| Compound | Functional | Remark | Band offset VBM(Al0.75Ga0.25N) − VBM(Ga0.3125Al0.6875P) [eV] |
|---|---|---|---|
| Al0.75Ga0.25N/Ga0.3125Al0.6875P on ZnO(0001) | ML-HSE06 + SOC | this method failed a lab check | -0.76 |